Machine-learning estimates, not calculations

[ML-estimated r²SCAN+rVV10] hexagonal WC(10-10)/tetragonal LaOBr(001) junction (remark: this method failed a lab check: work of separation): work of interfacial separation = 0.25 J/m2
[ML-estimated r²SCAN+rVV10] cubic FeRh(100)/cubic HfMo2(100) junction: work of interfacial separation = 4.42 J/m2